- marcasite-type copper diselenide (010)/tetragonal Ca4As2O(001) contact: ML-r2SCAN+rVV10 with HSE06 band edges (remark: this method failed a lab check) Schottky barrier to the conduction band 1.57 eV
- α-Pt2Si(100)/triclinic HZO(101) [baddeleyite (-101)] contact: ML-r2SCAN+rVV10 with HSE06 band edges (remark: this method failed a lab check) Schottky barrier to the conduction band 2.00 eV
- hexagonal NdGa2(10-12)/orthorhombic magnesium tetraboride (100) contact: ML-r2SCAN+rVV10 with HSE06 band edges (remark: this method failed a lab check; 4f levels left out) Schottky barrier to the conduction band 0.91 eV
- WC-type molybdenum phosphide (10-11)/rhombohedral molybdenum diselenide (0001) contact: ML-r2SCAN+rVV10 with HSE06 band edges (remark: this method failed a lab check) Schottky barrier to the conduction band 0.51 eV
- hexagonal LaGa2(10-12)/hexagonal SrP(10-10) contact: ML-r2SCAN+rVV10 with HSE06 band edges (remark: this method failed a lab check) Schottky barrier to the conduction band 0.23 eV
- β-W(100)/tetragonal thorium oxytelluride (001) contact: ML-r2SCAN+rVV10 with HSE06 band edges (remark: this method failed a lab check) Schottky barrier to the conduction band -0.16 eV
- fcc gold(111)/cubic ScPdSb(100) contact: ML-r2SCAN+rVV10 with HSE06 band edges (remark: this method failed a lab check) Schottky barrier to the conduction band 0.46 eV
- orthorhombic titanium monosilicide (001)/orthorhombic indium oxyfluoride (100) contact: ML-r2SCAN+rVV10 with HSE06 band edges (remark: this method failed a lab check) Schottky barrier to the conduction band -0.43 eV
- P63/mmc Zr(10-10) on R-3c Ga2O3(01-12), fit 2: ML-r2SCAN+rVV10 with HSE06 band edges (remark: this method failed a lab check) Schottky barrier to the conduction band 0.42 eV
- Pm-3m HoMg(100) on P42/mbc SeO2(100): ML-r2SCAN+rVV10 with HSE06 band edges (remark: this method failed a lab check; 4f levels left out) Schottky barrier to the conduction band 1.78 eV
- Fd-3m YPt2(111) on I4/mmm Sr2ZnN2(110): ML-r2SCAN+rVV10 with HSE06 band edges (remark: this method failed a lab check) Schottky barrier to the conduction band 0.20 eV
- cubic niobium monoxide (110)/chalcopyrite silver indium telluride (110) contact: ML-r2SCAN+rVV10 with HSE06 band edges (remark: this method failed a lab check) Schottky barrier to the conduction band 0.08 eV
- hexagonal ruthenium(0001)/hexagonal zinc oxide (10-10) contact: ML-r2SCAN+rVV10 with HSE06 band edges (remark: this method failed a lab check) Schottky barrier to the conduction band 0.21 eV
- tetragonal tetrapalladium sulfide (001)/triclinic calcium pyrovanadate (101) contact: ML-r2SCAN+rVV10 with HSE06 band edges (remark: this method failed a lab check) Schottky barrier to the conduction band 1.00 eV
- I4/m Nb5Se4(110) on P4mm BaTiO3(100): ML-r2SCAN+rVV10 with HSE06 band edges (remark: this method failed a lab check) Schottky barrier to the conduction band 0.16 eV
- Fm-3m Co2FeGa(100) on I-4 Cu2ZnSnSe4(100): ML-r2SCAN+rVV10 with HSE06 band edges (remark: this method failed a lab check) Schottky barrier to the conduction band 0.19 eV